At the ML-r²SCAN with HSE06 band edges level, ErH₂ on a SiGe(110) substrate (remark: this method failed a lab check; 4f levels left out) shows an n-type barrier height of 0.58 eV. At the ML-HSE06 level, amorphous Ge9S91 (remark: a learned potential made the glass) shows a predicted electronic gap not counting tail states of 3.27 eV. According to ML-r2SCAN, cubic IrV₃(210) surface (Pm-3n) has an E_vac − EF of 4.38 eV. At the ML-r2SCAN level, MgInSn4 (P-6m2) shows an elastic shear modulus of 8.4 GPa. According to ML-r²SCAN+rVV10 with HSE06 band edges, tellurium on the selenium site (TeSe) in monoclinic Mg₃Te₂Se (Cc) (remark: further charges may be stable) has a (+/0) CTL above the VBM of 0.11 eV. At the ML-r2SCAN level, rhombohedral RuGa₃Y₂ (R-3m) shows a predicted bandgap of 0.00 eV. According to ML-r²SCAN+rVV10, Os(0001) bonded to Zr-terminated SrZrO₃(010) (remark: this method failed a lab check) has a work of interfacial separation per unit area of 1.61 J m⁻². According to ML-r2SCAN, monoclinic Co₂₀Ga₄Nb₃Mn₂₁ (C2) has an elastic shear modulus of 96 GPa. At the ML-r²SCAN+rVV10 with HSE06 band edges level, a MnPt(001)/BaMoO₄(001) stack (remark: this method failed a lab check) shows an n-type barrier height of 0.86 eV. According to ML-HSEsol, triclinic ordered Ag₂InBeTe₀.₁₂₅Se₃.₈₇₅ (P1) has an E_form of -0.49 eV per atom. According to ML-r2SCAN, amorphous Zr₇P₁₄Se₇₉ (remark: a learned potential made the glass) has a static relative permittivity εr of 11.1. According to ML-r2SCAN, amorphous (HfO₂)₀.₈₅₇(La₂O₃)₀.₀₉₇(Lu₂O₃)₀.₀₄₆ (remark: a learned potential made the glass) has a static relative permittivity εr of 19.8. At the ML-r²SCAN+rVV10 level, cubic PuSb₃ (Pm-3m) shows a free-carrier plasma frequency of 4.06 eV. According to ML-r²SCAN+rVV10, trigonal Tb₂RbAsTe₂(0001) surface (P-3m1) (remark: 4f levels left out) has an ionization potential (IP) of 1.38 eV. At the ML-r2SCAN level, a single Dy ↔ C site swap in triclinic C₉H₁₆DyNaO₉ (P-1) (charge: 0) shows a formation energy of a close antisite pair of 4.34 eV. According to ML-r²SCAN+rVV10, amorphous Ge45As18Se19Te18 (remark: a learned potential made the glass) has a formation energy per atom of 0.02 eV per atom.